Neural-network predictions (not first-principles results)

We ran ML-r²SCAN on amorphous zirconia with a BaSb metal gate (remark: a learned potential made the glass; this method failed a lab check) and found that its eWF is 3.6 eV. We ran ML-r²SCAN on amorphous alumina with a Ti3Lu metal gate, with 2 O/nm² at the interface (remark: a learned potential made the glass; this method failed a lab check) and found that its eWF is 3.5 eV. When amorphous zirconia with a Pd3Ga metal gate is calculated with ML-r²SCAN (remark: a learned potential made the glass; this method failed a lab check), the eWF is 4.5 eV. When Ta3Cd on amorphous SiO2 is calculated with ML-r²SCAN (remark: a learned potential made the glass; this method failed a lab check), the eWF is 3.8 eV. We ran ML-r²SCAN on WNb on amorphous ZrO2 (remark: a learned potential made the glass; this method failed a lab check) and found that its eWF is 3.9 eV. We ran ML-r²SCAN on amorphous alumina with a crystalline Ti3WN4 metal gate, with 7 O/nm² at the interface (remark: a learned potential made the glass; this method failed a lab check) and found that its eWF is 5.9 eV. We ran ML-r²SCAN on Hf3Y on amorphous Al2O3 (remark: a learned potential made the glass; this method failed a lab check) and found that its eWF is 3.5 eV. When amorphous alumina with a CaZr metal gate, with 4.5 O/nm² at the interface is calculated with ML-r²SCAN (remark: a learned potential made the glass; this method failed a lab check), the eWF is 3.2 eV. We ran ML-r²SCAN on amorphous hafnium oxide with a crystalline W3ZrC4 metal gate (remark: a learned potential made the glass; this method failed a lab check) and found that its eWF is 4.1 eV. We ran ML-r²SCAN on amorphous alumina with a Ba3Sn metal gate (remark: a learned potential made the glass; this method failed a lab check) and found that its eWF is 3.2 eV. When amorphous zirconia with a RhZr metal gate is calculated with ML-r²SCAN (remark: a learned potential made the glass; this method failed a lab check), the eWF is 3.8 eV. When amorphous alumina with a crystalline Y3MoN4 metal gate is calculated with ML-r²SCAN (remark: a learned potential made the glass; this method failed a lab check), the eWF is 3.2 eV. We ran ML-r²SCAN on amorphous alumina with a PdV metal gate (remark: a learned potential made the glass; this method failed a lab check) and found that its eWF is 4.4 eV. We ran ML-r²SCAN on Rh3Ir on amorphous Al2O3 with 7 O/nm² between them (remark: a learned potential made the glass; this method failed a lab check) and found that its eWF is 6.3 eV. We ran ML-r²SCAN on MnNi on amorphous Al2O3 (remark: a learned potential made the glass; this method failed a lab check) and found that its eWF is 4.4 eV. When Ni3Be on amorphous HfO2 is calculated with ML-r²SCAN (remark: a learned potential made the glass; this method failed a lab check), the eWF is 4.2 eV.